Task: estimate the ML-HSEsol result for monoclinic Ba2MgO2Cl2 (space group #12).
Answer: E_form -2.76 eV atom⁻¹

Task: estimate the ML-r2SCAN meta-GGA result for Br and As on each other's sites in TlAs4O6Br (space group P6/mmm) (charge: 0).
Answer: site-exchange energy for two neighboring atoms 4.23 eV

Task: estimate the ML-r2SCAN+U result for the point defect V_Ni[0] in tetragonal nickel chromite (space group #135) (under nickel-rich conditions).
Answer: defect formation enthalpy ΔH_f 3.18 eV

Task: estimate the ML-r2SCAN+rVV10 result for a ZnSiAs2(100)/Ba3SnO(110) stack (remark: this method failed a lab check).
Answer: ideal work of separation 1.17 J/m²

Task: estimate the ML-r2SCAN meta-GGA result for monoclinic Na3Li2PuO6 (space group #12).
Answer: E_form -2.22 eV atom⁻¹

Q: What does ML-r2SCAN meta-GGA give for a (101)-oriented surface of tetragonal YZr2Sn2 (space group #139)?
A: The WF is 3.72 eV.

Task: estimate the ML-r2SCAN+rVV10 with HSE06 band edges result for NiAl(110) on BP(110) (zinc blende structure).
Answer: φ_Bn 1.27 eV

Task: estimate the ML-r2SCAN+rVV10 result for amorphous 91.9CaO–8.1Bi2O3 (mol%) (remark: a learned potential made the glass).
Answer: energy of formation -2.69 eV atom⁻¹

Q: What does ML-r2SCAN+rVV10 give for a (11-20)-oriented surface of hexagonal zirconium dibromide (space group #194)?
A: The ionization potential (IP) is 4.22 eV.

Task: estimate the ML-r2SCAN meta-GGA result for monoclinic Ba3Sr9Ca4Mg12O28 (space group #15).
Answer: optical dielectric constant calculated with r2SCAN 3.39

Q: What does ML-r2SCAN+rVV10 give for amorphous Si83Zr17 oxynitride with 22% N (remark: a learned potential made the glass)?
A: The energy of formation is -2.57 eV atom⁻¹.

Q: What does ML-r2SCAN meta-GGA give for monoclinic La4Sn2Se3S3O4 (space group #4)?
A: The ε(0) is 19.4.

Task: estimate the ML-HSE06 with spin–orbit coupling result for GaAs0.625Sb0.375/In0.75Al0.25As0.75Sb0.25 on InP(001) (remark: this method failed a lab check).
Answer: E_v(first layer) - E_v(second layer) 0.07 eV

Q: What does ML-HSE06 hybrid DFT give for amorphous 80.2SiO2–17.4Ta2O5–2.4Al2O3 (mol%) (remark: a learned potential made the glass)?
A: The predicted band gap (tail states included) is 5.16 eV.

Task: estimate the ML-r2SCAN meta-GGA result for tetragonal LaIr2Zn2 (space group #139).
Answer: shear modulus 30.2 GPa

Q: What does ML-r2SCAN meta-GGA give for triclinic Ba2CaLa3Sb3O3 (space group #2)?
A: The electron band mass is 0.47 mₑ.